Estimated by a model fitted to DFT

{"formula": "Ac (111)/Ca (111) interface", "xc": "ML-estimated r2SCAN+rVV10", "separation work [J m-2]": 1.3}
{"formula": "TiAl3 (101)/Zr2Si (211) interface", "xc": "ML-estimated r2SCAN+rVV10", "separation work [J m-2]": 3.22}
{"formula": "C49-structured HfSi2 (111) covered by K (110)", "xc": "ML-estimated r2SCAN+rVV10", "remark": "this method has passed no lab check, and failed one on pairs that react", "ideal work of separation (W_sep) [J m-2]": 1.11}
{"formula": "MnP-structured NiGe (111) covered by Ni (111)", "xc": "ML-estimated r2SCAN+rVV10", "remark": "this method has passed no lab check, and failed one on pairs that react", "ideal work of separation (W_sep) [J m-2]": 3.48}
{"formula": "Nb6C5 (11-1)/LaZn5 (0001) interface", "xc": "ML-estimated r2SCAN+rVV10", "separation work [J m-2]": 2.97}
{"formula": "Fd-3m ScNi2(111) on P-6m2 WC(10-10)", "xc": "ML-estimated r2SCAN+rVV10", "separation work [J m-2]": 4.81}
{"formula": "Au (111)/SrTa2O6 (100) interface", "xc": "ML-estimated r2SCAN+rVV10", "remark": "this method failed a lab check: work of separation", "separation work [J m-2]": 0.6}
{"formula": "Pnma NiSi(001) on Pna21 MgSiN2(010)", "xc": "ML-estimated r2SCAN+rVV10", "remark": "this method failed a lab check: work of separation", "separation work [J m-2]": 2.51}
{"formula": "Pd3Sn (110)/CaO (100) interface", "xc": "ML-estimated r2SCAN+rVV10", "remark": "this method failed a lab check: work of separation", "separation work [J m-2]": 1.2}
{"formula": "Ru-terminated caesium chloride-structured RuSi (111) covered by Pt3Sn (111)", "xc": "ML-estimated r2SCAN+rVV10", "remark": "this method has passed no lab check, and failed one on pairs that react", "ideal work of separation (W_sep) [J m-2]": 3.1}
{"formula": "Cu3Al (001)/Ca3VN3 (001) interface", "xc": "ML-estimated r2SCAN+rVV10", "remark": "this method failed a lab check: work of separation", "separation work [J m-2]": 1.98}
{"formula": "Cu3Ge (100)/V5Si3 (101) interface", "xc": "ML-estimated r2SCAN+rVV10", "separation work [J m-2]": 3.3}
{"formula": "MoC (10-11)/CuBr (110) interface", "xc": "ML-estimated r2SCAN+rVV10", "remark": "this method failed a lab check: work of separation", "separation work [J m-2]": 1.81}
{"formula": "DyH2 (111)/Mo3Ga (111) interface", "xc": "ML-estimated r2SCAN+rVV10", "separation work [J m-2]": 2.87}
{"formula": "HfTe5 (010)/NbIr (100) interface", "xc": "ML-estimated r2SCAN+rVV10", "separation work [J m-2]": 1.98}
{"formula": "Fm-3m ThP(100) on Im-3m Fe(100)", "xc": "ML-estimated r2SCAN+rVV10", "separation work [J m-2]": 3.64}
{"formula": "Fd-3m Ti2C(100) on P4/nmm LaOCl(001)", "xc": "ML-estimated r2SCAN+rVV10", "remark": "this method failed a lab check: work of separation", "separation work [J m-2]": 0.68}
{"formula": "Fm-3m Pt(100) on I4/mmm Pt2Si(101)", "xc": "ML-estimated r2SCAN+rVV10", "separation work [J m-2]": 3.43}
{"formula": "BiAlO3 (11-20)/Si (110) interface", "xc": "ML-estimated r2SCAN+rVV10", "separation work [J m-2]": 2.6}
{"formula": "Ti-terminated 312 MAX-structured Ti3SiC2 (0001) covered by Y (0001)", "xc": "ML-estimated r2SCAN+rVV10", "remark": "this method has passed no lab check, and failed one on pairs that react", "ideal work of separation (W_sep) [J m-2]": 3.04}
{"formula": "Fm-3m NdTe(100) on I4/m Nb5Se4(100)", "xc": "ML-estimated r2SCAN+rVV10", "separation work [J m-2]": 0.54}
{"formula": "Nd (0001)/ZrSi2 (001) interface", "xc": "ML-estimated r2SCAN+rVV10", "separation work [J m-2]": 2.64}
{"formula": "WC (10-11)/Pd7Se4 (100) interface", "xc": "ML-estimated r2SCAN+rVV10", "separation work [J m-2]": 3.16}
{"formula": "TaSi2 (10-10)/Pd3B (001) interface", "xc": "ML-estimated r2SCAN+rVV10", "separation work [J m-2]": 3.38}
{"formula": "P63/mmc Cd(10-11) on Fm-3m LiI(100)", "xc": "ML-estimated r2SCAN+rVV10", "remark": "this method failed a lab check: work of separation", "separation work [J m-2]": 0.31}
{"formula": "P63/mmc Hf3Al3C5(0001) on I4/mcm Ta2Ni(211)", "xc": "ML-estimated r2SCAN+rVV10", "separation work [J m-2]": 3.6}
{"formula": "BaPd (010)/SrTl (110) interface", "xc": "ML-estimated r2SCAN+rVV10", "separation work [J m-2]": 0.72}
{"formula": "CoAl (110)/V (110) interface", "xc": "ML-estimated r2SCAN+rVV10", "separation work [J m-2]": 4.74}
{"formula": "Mg (0001)/LaRu2 (110) interface", "xc": "ML-estimated r2SCAN+rVV10", "separation work [J m-2]": 2.37}
{"formula": "Ta2C (0001)/Na2PtO2 (010) interface", "xc": "ML-estimated r2SCAN+rVV10", "remark": "this method failed a lab check: work of separation", "separation work [J m-2]": 1.99}
{"formula": "Cmc21 MoP2(111) on P63/mmc La(0001)", "xc": "ML-estimated r2SCAN+rVV10", "separation work [J m-2]": 2.89}
{"formula": "ZrB12 (100)/Si (100) interface", "xc": "ML-estimated r2SCAN+rVV10", "remark": "this method failed a lab check: work of separation", "separation work [J m-2]": 2.86}